Source of all values: a machine-learned model estimating the named method's output, not calculations or measurements. Some random noise has been added.

Our ML-r²SCAN estimate of the relaxed interfacial work of separation for CoSi₂(110) (fluorite type) coated with Sb(0001), with S at 12.5 atoms per nm² at the boundary (remark: not checked against measurements) is about 0.19 J m⁻².
Next is an overlayer of W(110) on Sr-terminated SrVO₃(001) (cubic perovskite type) with B impurities at 6.9e14 cm⁻² at the buried interface (remark: not checked against measurements), where ML-r²SCAN puts the relaxed separation work at 1.6 J m⁻².
We report the ML-r²SCAN+rVV10 impurity-modified work of separation for Al-terminated Ti₂AlC(0001) (211 MAX type) coated with Ca(111), with 3/4 ML of F at the boundary (remark: this method has passed no lab check, and failed one on pairs that react) as 1.3 J m⁻².
As for the interface between Bi(0001) and Sc₂O₃(110) (bixbyite type) containing 5.1e14 atoms/cm² of B (remark: not checked against measurements), the relaxed separation work with ML-r²SCAN comes out at 0.3 J m⁻².
